Surrogate-model predictions

ML-predicted r2SCAN+rVV10 gives tetragonal CoPt(001) on top of tetragonal BaWO₄(001) (remark: this method failed a lab check: work of separation) an interfacial work of separation of 1 J/m².
ML-predicted r2SCAN+rVV10 predicts that cubic ZrN(100) on top of cubic YPt₃(110) has an interfacial work of separation of 3.2 J/m².
ML-predicted r2SCAN+rVV10 gives C49 ZrSi₂(001) on top of monoclinic Hf₂Te(001) an interfacial work of separation of 1.9 J/m².
ML-predicted r2SCAN+rVV10 predicts that the RuAl(110)–OsO₂(101) interface (remark: this method has passed no lab check, and failed one on pairs that react) has an interfacial work of separation of 3.2 J/m².
ML-predicted r2SCAN+rVV10 gives hexagonal Pt₂B(101̄0) on top of hexagonal WN(101̄0) an interfacial work of separation of 1.8 J/m².
ML-predicted r2SCAN+rVV10 predicts that tetragonal Zr₂Ni(101) on top of tetragonal Cu₂HgGeS₄(110) (remark: this method failed a lab check: work of separation) has an interfacial work of separation of 3.1 J/m².
ML-predicted r2SCAN+rVV10 predicts that rhombohedral B₆As(101̄1) on top of chalcopyrite CuInTe₂(110) has an interfacial work of separation of 1.5 J/m².
ML-predicted r2SCAN+rVV10 gives orthorhombic Ag₃Sn(100) on top of cubic TmAu(111) an interfacial work of separation of 2.1 J/m².
ML-predicted r2SCAN+rVV10 predicts that the Be(0001)–Mo₂C(101) interface (remark: this method has passed no lab check, and failed one on pairs that react) has an interfacial work of separation of 3.6 J/m².
ML-predicted r2SCAN+rVV10 gives orthorhombic ScSi(111) on top of orthorhombic InVO₄(010) (remark: this method failed a lab check: work of separation) an interfacial work of separation of 1.8 J/m².
ML-predicted r2SCAN+rVV10 predicts that the Re(0001)–corundum-structured In₂O₃(112̄0) interface (remark: this method failed a lab check: a work of adhesion's change between two substrates) has an interfacial work of separation of 2.5 J/m².
ML-predicted r2SCAN+rVV10 gives bcc W(100) on top of trigonal CaMg₂N₂(0001) (remark: this method failed a lab check: work of separation) an interfacial work of separation of 2.3 J/m².